# A fitted model's guesses for real and hypothetical materials

BaMnWO$_{6}$ (space group P6$_{3}$22)
functional: ML-r2SCAN+U
predicted band gap: 2.6 eV

SrY$_{2}$Zr$_{2}$O$_{8}$ (space group Pm)
functional: ML-r2SCANh
predicted band gap: 5.3 eV

In4Ag5As5O10F6 (space group P21/m)
functional: ML-r2SCAN
predicted band gap: 1.1 eV

LaYMg$_{3}$Ag (space group Fmmm)
functional: ML-r2SCAN
predicted band gap: 0.0 eV

BaBe3GeN4 (space group Pmna)
functional: ML-r2SCAN
predicted band gap: 2.9 eV

LaPt$_{2}$SnBi (space group P4/nmm)
functional: ML-r2SCAN
predicted band gap: 0.0 eV

Ca$_{3}$La$_{15}$Mg$_{5}$InCu (space group P2$_{1}$/m)
functional: ML-r2SCAN
predicted band gap: 0.0 eV

Hg8Cd3MoTe12 (space group P1)
functional: ML-r2SCAN+rVV10
predicted band gap: 0.0 eV